Estimated by a model fitted to DFT

## monoclinic HfO2 (P21/c), Hf on O's site next to Si on Hf's site
surrogate HSE06 results
remark: shallow levels aren't counted
transition level ε(6+/4+) measured from the VBM: 2.04 eV

## β-gallium sesquioxide (C2/m), (Cu_i + H_i) complex
estimated HSE06 results
remark: shallow levels aren't counted
transition level ε(3+/2+) measured from the VBM: 1.47 eV